Rough figures, taken from calculations and perturbed at random

| Formula | Symmetry | Case | Functional | Remark | Result |
|---|---|---|---|---|---|
| monoclinic hafnium dioxide | P2₁/c | Sn dopant on a Hf site complexed with an O vacancy | approximate HSE | - | pair binding energy (positive means attraction) for Sn_Hf[2-] + V_O[0] -> (Sn_Hf-V_O)[2-] 0.81 eV |
| corundum (aluminium oxide) | - | C dopant on an O site complexed with a Ge dopant on an Al site | approximate HSE | C_O–Ge_Al(+3) has rearranged away from the named sites | transition level ε(+/3+) measured from the VBM 2.71 eV |